Estimated by a model fitted to DFT

Q: What does surrogate r2SCAN+rVV10 give for P-3m1 Ta2C(10-10) on P4/nmm TaMoN(001)?
A: The W_sep is 3.7 J/m2.

Task: estimate the surrogate r2SCAN+rVV10 result for Fm-3m PrH2(110) on I4/mmm Bi2O2Se(112) (remark: this method failed a lab check: work of separation).
Answer: W_sep 1.7 J/m2

Task: estimate the surrogate r2SCAN+rVV10 result for a TiB(001)/TaP(001) junction.
Answer: W_sep 4.3 J/m2

Task: estimate the surrogate r2SCAN+rVV10 result for a Mo₃B₂(100)/IrGe₄(101̄1) junction.
Answer: W_sep 3.6 J/m2

Q: What does surrogate r2SCAN+rVV10 give for a ZnFe₂O₄(100)/AuBr(001) junction?
A: The W_sep is 0.4 J/m2.

Task: estimate the surrogate r2SCAN+rVV10 result for a Sr₂B₂O₅(001)/CaHCl(001) junction.
Answer: W_sep 0.3 J/m2

Task: estimate the surrogate r2SCAN+rVV10 result for a TiGe₂(010)/NbAs(001) junction.
Answer: W_sep 3.6 J/m2

Task: estimate the surrogate r2SCAN+rVV10 result for a FeNi(001)/AlAs(110) junction (remark: this method failed a lab check: work of separation).
Answer: W_sep 2.1 J/m2

Task: estimate the surrogate r2SCAN+rVV10 result for a Mg(0001)/KErS₂(0001) junction (remark: this method failed a lab check: work of separation).
Answer: W_sep 0.2 J/m2

Task: estimate the surrogate r2SCAN+rVV10 result for Pm-3m LaPb3(100) on P-6m2 ZrTe(10-10).
Answer: W_sep 1 J/m2

Task: estimate the surrogate r2SCAN+rVV10 result for a CrSBr(001)/AgBr(100) junction.
Answer: W_sep 0.3 J/m2

Task: estimate the surrogate r2SCAN+rVV10 result for NiAl(110) on top of zircon-structured HfSiO₄(100) (remark: this method failed a lab check: a work of adhesion's change between two substrates).
Answer: W_sep 0.8 J/m2

Q: What does surrogate r2SCAN+rVV10 give for R32 Ni3Se2(01-12) on I4/mmm WSi2(001)?
A: The W_sep is 1.2 J/m2.

Q: What does surrogate r2SCAN+rVV10 give for a Nb₃Te(111)/Rh(111) junction?
A: The W_sep is 4.8 J/m2.

Task: estimate the surrogate r2SCAN+rVV10 result for an Ag(100)/NdSF(001) junction (remark: this method failed a lab check: work of separation).
Answer: W_sep 1 J/m2

Q: What does surrogate r2SCAN+rVV10 give for a CuAu(101)/Mg₂PN₃(100) junction (remark: this method failed a lab check: work of separation)?
A: The W_sep is 1.2 J/m2.

Q: What does surrogate r2SCAN+rVV10 give for a SiSe₂(110)/hexagonal GaN(101̄0) junction?
A: The W_sep is 0.4 J/m2.

Task: estimate the surrogate r2SCAN+rVV10 result for AgMg(110) on top of B-terminated CuAl2-structured Mo₂B(001) (remark: this method has passed no lab check, and failed one on pairs that react).
Answer: W_sep 2.7 J/m2

Q: What does surrogate r2SCAN+rVV10 give for Fm-3m NiSi2(110) on Fm-3m PbTe(100) (remark: this method failed a lab check: work of separation)?
A: The W_sep is 0.7 J/m2.

Q: What does surrogate r2SCAN+rVV10 give for an Ir₄Si₅(100)/Pt(111) junction?
A: The W_sep is 3.6 J/m2.

Task: estimate the surrogate r2SCAN+rVV10 result for an AlSb(111)A/Fe₂O₃(0001) junction.
Answer: W_sep 2.2 J/m2

Task: estimate the surrogate r2SCAN+rVV10 result for P6/mmm YCo5(11-21) on F-43m SiC(110) (remark: this method failed a lab check: work of separation).
Answer: W_sep 3.6 J/m2

Q: What does surrogate r2SCAN+rVV10 give for a Ti(101̄0)/SrTe(100) junction (remark: this method failed a lab check: work of separation)?
A: The W_sep is 1.4 J/m2.

Q: What does surrogate r2SCAN+rVV10 give for a hexagonal Co(101̄0)/Cu₃Au(100) junction?
A: The W_sep is 3.5 J/m2.